Calculated results with some random noise added

{"formula": "low quartz (silicon(IV) oxide)", "case": "pair made of a vacancy on the silicon sublattice and a vacancy on the oxygen sublattice", "xc": "approximate HSE06", "remark": "v_O–v_Si(-4) may not be converged; v_Si(-4) may not be converged", "binding energy (positive if they attract) (Fermi level at the conduction band's bottom) [eV]": 1.32}
{"formula": "polar orthorhombic hafnium(IV) oxide", "sg": "Pca2_1", "case": "pair made of yttrium replacing hafnium and nitrogen replacing oxygen", "xc": "approximate HSE06", "binding energy (positive if they attract) (N_O(-1) + Y_Hf(-1) → N_O–Y_Hf(-2)) [eV]": -0.34}
{"formula": "A-type lanthanum sesquioxide", "case": "pair made of a vacancy on the oxygen sublattice and aluminum replacing lanthanum", "xc": "approximate HSE06", "binding energy (positive if they attract) (Fermi level at mid-gap) [eV]": 0.51}
{"formula": "4H-SiC", "sg": "P63mc", "case": "O on C's site next to P on C's site", "xc": "approximate HSE06", "binding energy (positive if they attract) (between neutral defects) [eV]": 1.14}
{"formula": "bixbyite In2O3", "sg": "Ia-3", "case": "N on O's site next to interstitial F", "xc": "approximate HSE06", "remark": "N_O–F_i(+3) can rearrange into a lower defect; N_O–F_i(+3) is lower with its parts further apart; N_O–F_i can rearrange into a lower defect; F_i can rearrange into a lower defect", "binding energy (positive if they attract) (N_O(+4) + F_i(-1) → N_O–F_i(+3)) [eV]": 1.19}
{"formula": "ordered Hf0.5Zr0.5O2", "sg": "Pc", "case": "pair made of tungsten replacing hafnium and lanthanum replacing zirconium, modeled as an ordered alloy", "xc": "approximate HSE06", "remark": "La_Zr–W_Hf(-7) may not be converged; some electrons of La_Zr–W_Hf(-7) may be the host's own; the host may rearrange around La_Zr–W_Hf(-7); some electrons of W_Hf(-6) may be the host's own; W_Hf(-6) may not be converged; the host may rearrange around W_Hf(-6)", "binding energy (positive if they attract) (La_Zr(-1) + W_Hf(-6) → La_Zr–W_Hf(-7)) [eV]": -0.3}
{"formula": "alpha-Al2O3", "sg": "R-3c", "case": "C on Al's site next to a vacancy of O", "xc": "approximate HSE06", "remark": "a lower state of C_Al–v_O(+4) may be missing; C_Al–v_O(+4) may not be converged; C_Al–v_O(+3) may not be converged; C_Al–v_O can rearrange into a lower defect", "transition level above valence band (+4/+3) [eV]": 0.42}
{"formula": "hexagonal gallium mononitride", "case": "pair made of zinc replacing gallium and beryllium replacing gallium", "xc": "approximate HSE06", "transition level above valence band (-1/-2) [eV]": 0.93}
{"formula": "diamond cubic Si", "sg": "Fd-3m", "case": "Ge on Si's site next to interstitial Cu", "xc": "approximate HSE06", "binding energy (positive if they attract) (Fermi level at the valence band's top) [eV]": -0.26}
{"formula": "hafnium(IV) silicate (HfSiO4)", "sg": "I4_1/amd", "case": "pair made of titanium replacing hafnium and nitrogen replacing oxygen", "xc": "approximate HSE06", "binding energy (positive if they attract) (N_O(+2) + Ti_Hf(0) → N_O–Ti_Hf(+2)) [eV]": 0.85}
{"formula": "carbon (C)", "sg": "Fd-3m", "case": "interstitial cobalt diffusion, diamond-cubic, q=0, unpaired electrons: 1", "xc": "approximate r2SCAN", "migration barrier (in all three dimensions) [eV]": 0.88}
{"formula": "beta-Ga2O3", "sg": "C2/m", "case": "Ca on Ga's site next to F on O's site", "xc": "approximate HSE06", "binding energy (positive if they attract) (Ca_Ga(-1) + F_O(+1) → Ca_Ga–F_O(0)) [eV]": 0.43}